Surrogate-model predictions

formula; theory; work of separation W_sep [J m-2]
R-3m CuCrO2(1-102) on Pnnm RuAs2(101); estimated r2SCAN+rVV10; 1.42